Estimates from a network trained on simulations (not first-principles results).

When NpTl2SiTeSe3 in P1 is calculated with ML-r²SCAN+rVV10 shifted to the HSE06 gap, the direct absorption edge (α = 1 μm⁻¹) is 1.6 eV.